Machine-learning estimates, not calculations

Within ML-HSE06 hybrid DFT, Hf on Ti's site next to interstitial F in anatase TiO2 in I41/amd is found to have an E_bind (Hf(Ti)⁰ + F(i)⁻ ⇌ (Hf(Ti)-F(i))⁻, isolated defects minus complex) of 0.1 eV. Within ML-predicted HSE06 hybrid DFT, Be on In's site next to Ga on In's site in bixbyite In2O3 in Ia-3 (remark: shallow levels aren't counted) is found to have a (+/0) defect level above the top of the valence band of 0.96 eV. Diffusion of the Zn(Mo)-Va(Mo) complex in bcc molybdenum was studied in ML-r2SCAN meta-GGA, where its migration barrier equals 1.53 eV. Within surrogate HSE06 hybrid DFT, the Ca(Al)–Be(Al) pair in α-aluminum(III) oxide is found to have an E_bind (Be(Al)⁻ + Ca(Al)⁻ ⇌ (Be(Al)-Ca(Al))²⁻, isolated defects minus complex) of -0.29 eV. The Mg(B)–K(B) pair in cubic boron monoarsenide was studied in surrogate HSE06 hybrid DFT, where its E_bind (K(B)⁻ + Mg(B)⁻ ⇌ (K(B)-Mg(B))²⁻, isolated defects minus complex) equals 0.11 eV. Within surrogate HSE06 hybrid DFT, the Si(Ca)–P(F) pair in calcium difluoride in Fm-3m, no. 225 is found to have an E_bind (neutral defects, isolated defects minus complex) of 6.71 eV. Sb migration by the interstitial mechanism in YF3 in Pnma (orthorhombic, charge -1) was studied in ML-estimated r2SCAN meta-GGA, where its migration barrier equals 0.68 eV. Within ML-predicted HSE06 hybrid DFT, the As(S)–Al(Mo) pair in 2H-moly disulfide in P63/mmc, no. 194 (remark: shallow levels aren't counted) is found to have a (-/2-) defect level below the bottom of the conduction band of 0.66 eV. A defect pair of vanadium at an interstitial site and copper at an interstitial site in diamond cubic elemental silicon was studied in ML-HSE06 hybrid DFT (remark: shallow levels aren't counted), where its (+/0) defect level below the bottom of the conduction band equals 0.45 eV. Within ML-estimated HSE06 hybrid DFT, diffusion of the Si(Zn)-Va(Zn) complex in wurtzite zinc monoxide (q=-2) is found to have a migration barrier of 2.04 eV. Within estimated HSE06 hybrid DFT, the W(Hf)–S(O) pair in hafnium(IV) oxide in Pca21, no. 29 is found to have an E_bind (S(O)⁻ + W(Hf)⁴⁻ ⇌ (S(O)-W(Hf))⁵⁻, isolated defects minus complex) of 1.23 eV. Cl on Te's site next to interstitial C in zinc-blende CdTe in F-43m was studied in ML-predicted HSE06 hybrid DFT, where its E_bind (Cl(Te)⁺ + C(i)⁰ + e⁻ ⇌ (Cl(Te)-C(i))⁰, isolated defects minus complex) equals 0.67 eV.